Estimated by a model fitted to DFT

crystal, method, remark, result
Fm-3m YP(100) on Im-3m Fe(111), ML-predicted r²SCAN+rVV10, -, work of separation per unit area 2.18 J m⁻²
Fd-3m NdPt2(110) on I-42d CuAlS2(110), ML-predicted r²SCAN+rVV10, this method failed a lab check: work of separation, work of separation per unit area 1.77 J m⁻²
Fm-3m Au(100) on P-4m2 InGaAs2(100) [zincblende (110)], ML-predicted r²SCAN+rVV10, this method failed a lab check: work of separation, work of separation per unit area 1.43 J m⁻²
P-3m1 HfSe2(0001) on R-3m RbTmO2(10-11), ML-predicted r²SCAN+rVV10, -, work of separation per unit area 0.32 J m⁻²
Pm-3m NbO(100) on P63/mmc PtSb(10-11), ML-predicted r²SCAN+rVV10, -, work of separation per unit area 3.31 J m⁻²
Pbcn Rh2O3(100) on I41/a CaWO4(001), ML-predicted r²SCAN+rVV10, -, work of separation per unit area 2 J m⁻²
Ir4Si5(001)/barium metasilicate (001), ML-predicted r²SCAN+rVV10, this method failed a lab check: work of separation, work of separation per unit area 1.11 J m⁻²
thorium tetrachloride (001)/gold(I) iodide (001), ML-predicted r²SCAN+rVV10, -, work of separation per unit area 0.17 J m⁻²
Im-3m Ta(110) on P41212 SiO2(101), ML-predicted r²SCAN+rVV10, this method failed a lab check: work of separation, work of separation per unit area 2.7 J m⁻²
P4/mmm CoPt(101) on P-62m CaAgAs(0001), ML-predicted r²SCAN+rVV10, this method failed a lab check: work of separation, work of separation per unit area 1.49 J m⁻²
Be(0001) on B-ended ReB2(0001) (rhenium diboride structure), ML-predicted r²SCAN+rVV10, "this method has passed no lab check, and failed one on pairs that react", interface separation energy 2.09 J m⁻²
PaIr3(100)/antimony selenide (100), ML-predicted r²SCAN+rVV10, this method failed a lab check: work of separation, work of separation per unit area 2.71 J m⁻²
tantalum diboride (0001)/tantalum oxynitride (100), ML-predicted r²SCAN+rVV10, this method failed a lab check: work of separation, work of separation per unit area 2.97 J m⁻²
Pnnm Pd2B(110) on P63mc ZnO(10-10), ML-predicted r²SCAN+rVV10, this method failed a lab check: work of separation, work of separation per unit area 1.37 J m⁻²
CuAu(101) bonded to strontium molybdate (001), ML-predicted r²SCAN+rVV10, this method failed a lab check: a work of adhesion's change between two substrates, interface separation energy 0.55 J m⁻²
P63/mmc Ru(0001) on F-43m CdTe(111)B, ML-predicted r²SCAN+rVV10, this method failed a lab check: work of separation, work of separation per unit area 2.15 J m⁻²